crystal, symmetry, theory, remark, result
amorphous Ni50B29Al21 oxide, -, ML-r2SCAN+rVV10, a learned potential made the glass, ΔE_form -2.27 eV per atom
V2Co2Ag, P4/mbm, ML-r2SCAN, -, formation energy from the elements 0.10 eV per atom
Mo3Si on amorphous HfO2 with 7 O/nm² between them, -, ML-r2SCAN, a learned potential made the glass; this method failed a lab check, effective work function of the metal on the dielectric 4.46 eV
amorphous Mg55Sr45 oxide, -, ML-r2SCAN, a learned potential made the glass, static relative permittivity ε_r 12.2